{"formula": "interface of AlAsP (P content 81.25%) with GaAsSb (Sb content 93.75%), coherently strained to (001)-oriented InP", "xc": "ML-HSE06 with spin–orbit coupling", "remark": "this method failed a lab check", "valence band discontinuity ΔEv (positive if higher in AlAs0.1875P0.8125) [eV]": -1.38}
{"formula": "neodymium zirconium oxide Nd2ZrO5", "sg": "Pnma", "xc": "ML-r²SCANh", "clamped-ion dielectric permittivity ε(∞)": 4.13}